# Surrogate-model predictions

Compound & Space group & Functional & Magnetization M [Bohr magnetons per atom] \\
\hline
La2TaO5 & Pnma, orthorhombic & ML-r2SCAN & 0.00 \\